crystal	functional	remark	work of separation [J/m²]
BL Cs2Sn(OH)6	ML-r²SCAN+rVV10	this method failed a lab check	0.405
BL PtSe	ML-r²SCAN+rVV10	this method failed a lab check	0.582
bilayer MgPTe3	ML-r²SCAN+rVV10	this method failed a lab check	0.247
bilayer ScAsS4	ML-r²SCAN+rVV10	this method failed a lab check	0.239
bilayer PbBi2Se4	ML-r²SCAN+rVV10	this method failed a lab check	0.294
bilayer Nb2GaS2 in the 1T phase	ML-r²SCAN+rVV10	this method failed a lab check	0.418
bilayer ZrOCl	ML-r²SCAN+rVV10	this method failed a lab check	0.230
BL Ba2FeO3Br	ML-r²SCAN+rVV10	this method failed a lab check	0.329
BL Mn2Se5	ML-r²SCAN+rVV10	this method failed a lab check	0.406
BL GaSiTe	ML-r²SCAN+rVV10	this method failed a lab check	0.255
BL LaTi2S	ML-r²SCAN+rVV10	this method failed a lab check	0.410
BL OsOBr2	ML-r²SCAN+rVV10	this method failed a lab check	0.284
BL NbTe4Ir	ML-r²SCAN+rVV10	this method failed a lab check	0.360
BL InOBr	ML-r²SCAN+rVV10	this method failed a lab check	0.214
BL NiPd2Te3	ML-r²SCAN+rVV10	this method failed a lab check	0.656
BL YSbS4	ML-r²SCAN+rVV10	this method failed a lab check	0.249